{"compound": "Sn5MnO4(BO3)2", "space_group": "Pmc2_1, no. 26", "method": "ML-r²SCAN+U", "predicted band gap [eV]": 1.59}
{"compound": "BiGaO3/Ba0.5Ca0.5GeO3 on KSbO3(001)", "method": "an ML model of a dielectric-dependent hybrid with spin–orbit coupling", "remark": "this method failed a lab check", "electron barrier from the first layer into the second [eV]": -2.12}
{"compound": "a-Ti27.3Si6O66.7", "method": "ML-HSE06", "remark": "a learned potential made the glass", "predicted gap with tail states [eV]": 3.93}
{"compound": "Ir(001) on a MoO3(100) (molybdite structure) substrate", "method": "ML-r²SCAN+rVV10 with HSE06 band edges", "electron barrier [eV]": 0.38}
{"compound": "amorphous Hf87Zr13 oxynitride with 37% N", "method": "ML-r²SCAN+rVV10", "remark": "a learned potential made the glass", "density [g/cm³]": 9.44}
{"compound": "Ba3Nb2Zn26Cu6Si3", "space_group": "I4/mmm", "method": "ML-HSE06", "predicted band gap [eV]": 0.00}
{"compound": "Y3Hf3Ga2Ni4", "space_group": "P4/nmm, no. 129", "method": "ML-revTPSS", "predicted band gap [eV]": 0.00}
{"compound": "P4/nmm SnO(001) on P42/mnm ZnF2(100)", "method": "ML-r²SCAN+rVV10 with HSE06 band edges", "valence offset (film less substrate) [eV]": 5.06}
{"compound": "Ag2InAlO4", "space_group": "P-3m1", "method": "ML-r2SCAN", "mean electron effective mass [m_e]": 0.42}
{"compound": "AuBi3", "space_group": "R-3m, no. 166", "method": "ML-r²SCAN+rVV10", "formation energy [eV/atom]": 0.05}
{"compound": "AgSbSe2", "space_group": "C2/c, no. 15", "method": "ML-r2SCAN", "static dielectric constant": 26.3}
{"compound": "amorphous Fe70Mo13Co11B6", "method": "ML-r2SCAN", "remark": "a learned potential made the glass; the modulus is about 15% above a fully relaxed glass's", "Young's modulus [GPa]": 154}
{"compound": "YMgPt (11-21) surface", "space_group": "P-62m, no. 189", "method": "ML-r2SCAN", "surface energy [J/m2]": 1.13}
{"compound": "K3AlSb2", "space_group": "Ibam", "system": "temperature: 300", "method": "ML-r²SCAN+rVV10", "mean lattice thermal conductivity with one isotope of each element at 300 K by the Boltzmann equation in r2SCAN [W/(m K)]": 0.95}
{"compound": "AlSi2P9S3Se3", "space_group": "R3, no. 146", "system": "hydrogen interstitial", "method": "an ML model of the study of a defect (r²SCAN+rVV10, against HSE06's band edges)", "remark": "further charges may be stable", "defect's formation energy in mid-gap, under the growth that favours it [eV]": 1.32}
{"compound": "Ba10Hf5P24", "space_group": "Cc, no. 9", "system": "at a temperature of 300 K", "method": "ML-r²SCAN+rVV10", "isotopically pure lattice thermal conductivity [W/(m K)]": 1.37}
{"compound": "La6Pd2O", "space_group": "P2_1/c, no. 14", "system": "interstitial palladium (Pd_{i}) diffusion, path: the easiest", "method": "ML-r²SCAN on a learned potential's paths", "migration barrier [eV]": 0.63}
{"compound": "La2ZrS5", "space_group": "Pnma, no. 62", "system": "temperature: 300", "method": "ML-r2SCAN", "mean lattice thermal conductivity with one isotope of each element at 300 K by the Boltzmann equation in r2SCAN [W/(m K)]": 2.20}
{"compound": "SrGaF5", "space_group": "C2/c, no. 15", "method": "ML-DD-r²SCANH with spin-orbit coupling", "predicted band gap [eV]": 11.26}
{"compound": "Ba3P2", "space_group": "I-42d", "method": "ML-r²SCAN+rVV10", "hole mass [m_e]": 0.84}
{"compound": "MgSc2SiN4", "space_group": "P2_1, no. 4", "method": "ML-r2SCAN", "formation energy [eV/atom]": -1.62}
{"compound": "Hf5Ti5Sb2Pt4", "space_group": "Cm", "system": "(102) surface", "method": "ML-PBEsol", "surface energy [J/m2]": 2.01}
{"compound": "HgGaNiN4(NH)", "space_group": "Pnma", "system": "(210) surface", "method": "ML-r2SCAN", "ionization energy [eV]": 4.82}
{"compound": "arsenene monolayer contacted by Re(0001)", "method": "ML-r²SCAN+rVV10", "unrelaxed work of separation [J/m²]": 1.74}